Output of a DFT surrogate (not simulated directly)

At the ML-r²SCAN+rVV10 level, amorphous Zn55Si31Ta14 oxide (remark: a learned potential made the glass) shows a formation energy of -2.37 eV atom⁻¹.
According to ML-r²SCAN with HSE06 band edges, the ZrNi/AlGaN$_2$(000$\bar{1}$) interface (remark: this method failed a lab check) has an n-SBH of 1.56 eV.
At the ML-r²SCAN+rVV10 level, trigonal Ba$_6$PdPt$_2$ (#162) shows a Drude plasma frequency of 2.22 eV.
According to ML-r²SCAN, orthorhombic LaY$_2$GaO$_6$(111) surface (#73) has an ionization energy of 5.52 eV.
According to ML-HSE, trigonal Ca$_3$Ta$_2$VO$_9$ (#164) has a high-frequency dielectric constant of 5.26.
At the ML-r²SCAN+rVV10 with HSE06 band edges level, a film of Sr(001) on La$_2$O$_3$(0001) shows an n-SBH of 0.70 eV.
At the ML-r²SCAN with HSE06 band edges level, the VNi$_2$Ga/6H-SiC(000$\bar{1}$) interface (remark: this method failed a lab check) shows an n-SBH of 1.06 eV.
At the ML-HSE level, triclinic Re$_{10}$H$_{13}$O$_{11}$Sc(111) surface (#2) (from the bulk band edges) shows an ionization energy of 5.58 eV.
At the ML-r²SCAN level, orthorhombic ScIn$_3$Sb (#63) shows a Drude plasma frequency of 4.31 eV.
According to ML-r²SCAN with HSE06 band edges, a N-on-O substitution in hexagonal Bi$_3$(TeO$_6$)(BO$_3$) (#173) (remark: further charges may be stable) has an acceptor level (0/-) above E$_v$ of 1.19 eV.
According to ML-r²SCAN+rVV10, a (11$\bar{2}$0) slab of hexagonal RaO (radium oxide) (#194) (from the bulk band edges) has an ionization energy of 2.91 eV.
At the ML-r²SCAN level, the Hf$_2$Au/GaN(000$\bar{1}$) interface shows an interfacial energy γ of -0.29 J/m².
At the ML-HSE level, monoclinic MnV$_2$O$_6$·4H$_2$O(100) surface (#15) (from the bulk band edges) shows an ionization energy of 6.34 eV.
At the ML-HSE level, a-Ge$_{67}$S$_{33}$ (remark: a learned potential made the glass) shows a predicted gap without tail states of 1.63 eV.
At the ML-r²SCAN level, hexagonal Ga$_4$C$_3$(0001) surface (#186) shows a surface energy of 0.78 J/m².
According to ML-HSE, a-As$_{27}$Sb$_5$Te$_{68}$ (remark: a learned potential made the glass) has a predicted gap without tail states of 1.23 eV.
At the ML-r²SCAN+rVV10 level, SrI$_2$O$_4$ in bilayer form (remark: this method failed a lab check) shows a separation energy per unit area of 0.457 J/m².
At the ML-r²SCAN+rVV10 with HSE06 band edges level, the ZrN(100)/ZnAl$_2$S$_4$(100) interface (remark: this method failed a lab check) shows an n-SBH of 0.84 eV.
At the ML model of a learned potential level, amorphous V68Si22Sr10 oxynitride with 15% N shows a mass density of 3.91 g cm⁻³.
At the ML-r²SCAN level, Mn and Sr on each other's sites in tetragonal SrMnF$_4$ (#140) (charge: 0) shows an antisite pair formation energy (nearby sites) of 1.28 eV.
At the ML-HSE06 with spin–orbit coupling level, the junction between In$_{0.1875}$Al$_{0.3125}$Ga$_{0.5}$As and In$_x$Al$_{1-x}$As (x = 0.4375) grown on CdSe(110) (remark: this method failed a lab check) shows a ΔE$_v$ (first layer relative to the second layer) of 0.21 eV.
At the ML-r²SCAN+rVV10 level, monolayer PbI2 on Mo(111) shows a work of separation without relaxation of 0.74 J/m².
At the ML-r²SCAN level, the Nb$_3$Ge/AlGaAs$_2$(110) interface shows an interfacial energy γ of 0.75 J/m².
At the ML-r²SCAN with HSE06 band edges level, TaAl3 on AlSb(001) (remark: this method failed a lab check) shows an n-SBH of 0.86 eV.
According to ML-r²SCAN+rVV10, P42/mnm MnO2(101) on Cmcm YGe3(001) (remark: this method failed a lab check) has a work of separation per unit area of 2.78 J/m².
At the ML-r²SCAN+rVV10 level, a-Al$_{0.78}$Zr$_{0.15}$Si$_{0.07}$O$_{1.61}$ (remark: a learned potential made the glass) shows a mass density of 3.54 g cm⁻³.
At the ML-r²SCAN+rVV10 level, a-Ge$_7$In$_7$Se$_{68}$Te$_{18}$ (remark: a learned potential made the glass) shows a mass density of 4.79 g cm⁻³.
At the ML-r²SCAN with hybrid band edges level, the a-Si$_{0.6}$Mg$_{0.4}$O$_{1.6}$/4H-SiC heterojunction (remark: a learned potential made the glass; this method failed a lab check) shows a conduction band offset (CBO, the insulator relative to the semiconductor) of 2.07 eV.
At the ML-HSE level, tetragonal Ca$_2$GeO$_4$ (dicalcium germanate) (#91) shows a high-frequency dielectric constant of 3.24.
At the ML-HSE level, monoclinic Ag$_2$TeO$_4$ (silver(I) tellurate) (#12) shows a predicted band gap of 0.93 eV.
At the ML-r²SCAN+U level, CaMn6SiO12 (I41/acd) shows a bulk modulus B of 168 GPa.
At the ML-r²SCAN level, Sn and Hf on each other's sites in orthorhombic Hf$_3$SnN (#63) (charge: 0) shows an antisite pair formation energy (nearby sites) of 4.29 eV.